amorphous Ge15Ga40S29Se16 was studied in ML-hybrid DFT (HSE06) (remark: a learned potential made the glass), where its estimated electronic gap not counting tail states equals 2.33 eV.
a-Si<sub>0.59</sub>Al<sub>0.22</sub>Y<sub>0.19</sub>O<sub>x</sub>N<sub>y</sub> (N/(N+O) = 0.25) was studied in ML-DFT (r2SCAN) (remark: a learned potential made the glass), where its estimated band gap including tail states equals 3.69 eV.
a-Si<sub>0.53</sub>Mg<sub>0.26</sub>Al<sub>0.13</sub>La<sub>0.08</sub>O<sub>1.635</sub> was studied in ML-DFT (r2SCAN) (remark: a learned potential made the glass), where its estimated band gap including tail states equals 4.33 eV.
a-Ge<sub>14</sub>Se<sub>86</sub> was studied in ML-hybrid DFT (HSE06) (remark: a learned potential made the glass), where its estimated electronic gap not counting tail states equals 2.33 eV.
amorphous Ge32As9Te59 was studied in ML-hybrid DFT (HSE06) (remark: a learned potential made the glass), where its estimated electronic gap not counting tail states equals 1.25 eV.
Within ML-DFT (r2SCAN), amorphous Si54Sr37Y9 oxide (remark: a learned potential made the glass) is found to have an estimated band gap including tail states of 4.39 eV.
Within ML-hybrid DFT (HSE06), a-Sc<sub>0.44</sub>Si<sub>0.23</sub>Al<sub>0.22</sub>Ti<sub>0.11</sub>O<sub>x</sub>N<sub>y</sub> (N/(N+O) = 0.25) (remark: a learned potential made the glass) is found to have an estimated band gap including tail states of 3.67 eV.
amorphous Ta42Si40La18 oxynitride with 10% N was studied in ML-hybrid DFT (HSE06) (remark: a learned potential made the glass), where its estimated band gap including tail states equals 4.33 eV.
amorphous Ge20Al8Se51Te21 was studied in ML-r²SCAN+D3 (remark: a learned potential made the glass), where its estimated electronic gap not counting tail states equals 1.41 eV.
a-Si<sub>0.77</sub>Al<sub>0.19</sub>Ti<sub>0.04</sub>O<sub>x</sub>N<sub>y</sub> (N/(N+O) = 0.24) was studied in ML-hybrid DFT (HSE06) (remark: a learned potential made the glass), where its estimated band gap including tail states equals 3.69 eV.
amorphous Ga15Ge7S71Se7 was studied in ML-hybrid DFT (HSE06) (remark: a learned potential made the glass), where its estimated electronic gap not counting tail states equals 2.37 eV.
Within ML-DFT (r2SCAN), a-Si<sub>0.56</sub>La<sub>0.38</sub>Al<sub>0.06</sub>O<sub>1.78</sub> (remark: a learned potential made the glass) is found to have an estimated band gap including tail states of 4.55 eV.